# Predictions of a model fitted to DFT for possibly hypothetical materials (not simulated directly)

Compound	Symmetry	System	Functional	Remark	Result
MgNiRhSn	F-43m	-	ML-r²SCAN	-	spin polarization at the Fermi level -19 %
ClF2NaPb	P4mm	-	ML-r²SCAN	-	estimated smallest valence-to-conduction band separation at the same k-point 4.64 eV
CuHfPt4Zr	Cmcm	-	ML-r²SCAN	-	absorption cross section per unit volume of a small sphere in water from 700 to 1350 nm 5.16 μm²/μm³
Ag2Au2BiF14Fr	Cm	-	ML-r²SCAN	-	effective LO phonon energy ħω_LO 25.1 meV
Ag2Sn4Ti	C2/c	-	ML-r²SCAN	-	hyperbolic window width 0.000 eV
O6SrV2	P-1	-	ML-r²SCAN	-	density ρ 3.89 g cm⁻³
Al4CuLaPd2	R-3m	-	ML-r²SCAN	-	reflectivity at the bottom of the spectral dip 43.4 %
A15 Nb3Au(111) on a tetragonal Ga2Te5(100) substrate	-	-	ML-r2SCAN+rVV10 with HSE06 band edges	this method failed a lab check	Schottky barrier to the valence band 0.58 eV
PSSb	P21/c	-	ML-r2SCAN+rVV10 shifted to the HSE06 gap	-	optical constant n at 589 nm 3.80
film of cubic TiCoSb(110) on cubic CdTe(110)	-	-	ML-r2SCAN+rVV10	-	shortest interatomic distance across the interface 2.58 Å
amorphous Zn34Ga29Si19B18 oxide	-	-	ML-r2SCAN with HSE06's shift	a learned potential made the glass; this method failed a lab check	index of refraction (n) for 633 nm light 1.732
InLaO8Tl2	P3m1	T = 300 K	ML-r2SCAN+U	-	lattice heat conductivity 2.78 W/m·K
Ag2BGaSe4	I-4	-	ML-r²SCAN	-	hole eff. mass (c direction) 0.76 m_e
Ti4MoRu3	P4/mmm	-	ML-r²SCAN	-	C33 375 GPa
LiAlP2O7	P21	at 300 K	ML-r²SCAN	-	κL along c 5.9 W/m·K
Ga2GeSe4	P-3m1	-	ML-r2SCAN+rVV10 and r2SCAN	-	IR intensity of the most intense mode 922 km/mol
Cr2MgNiO8	Pmma	-	ML-r2SCAN+U	-	bulk modulus under hydrostatic loading 68 GPa
InFeAg4F6	P3m1	-	ML-r²SCAN	-	net magnetization 0.001 μ_B/atom
V2IrGe	P4/mmm	-	ML-r²SCAN	-	interband contribution to ε2 at 1 eV 36.8
Ag2In4Y	Cmmm	-	ML-r²SCAN	-	total solar absorptance of an opaque surface 27.7 %
AlCuIr	Cmcm	-	ML-r²SCAN	-	magnitude of the spin polarisation P at the Fermi energy 2.6 %
MnPtO4	Fdd2	-	ML-r2SCAN+U	-	highest magnetic moment on any atom 2.61 μB
BaIn4Te7	Pmn21	-	ML-r2SCAN+rVV10	-	energy of formation including the spin-orbit interaction -0.65 eV atom⁻¹
BaY2Au	Pnma	-	ML-r²SCAN	-	density ρ 6.20 g cm⁻³
Fe20Ga6In9Pd5	P4/mmm	-	ML-r²SCAN	-	universal anisotropy 2.28
NNiO2Pa	I4/mcm	-	ML-r²SCAN	-	valence-band density-of-states effective mass 1.87 m_e
Ge2MnO7Sr2	P-421m	-	ML-r2SCAN+U shifted to the HSE06 gap	-	direct contribution to the absorption coefficient at 589 nm 0.0 per μm
Ca6La3ZrGa2	P21/c	-	ML-r²SCAN	-	reflectivity at the bottom of the spectral dip 52.3 %
Ni2O5Sc2	C2/m	-	ML-r2SCAN shifted to the HSE06 gap	-	ideal solar cell efficiency for a 0.5 μm thick absorber with direct absorption only 0.0 %
AsHfSe	R-3	missing As atom	ML-DD-RSH-CAM	further charges may be stable	(−/0) defect level below the bottom of the conduction band 0.26 eV
Ni2MnHfO6	R3	-	ML-r2SCAN+U	-	width of the widest forbidden frequency range between phonon bands 47 cm^-1
As2Pd4Sr	P42/mnm	-	ML-r²SCAN	-	bulk/shear modulus ratio 2.99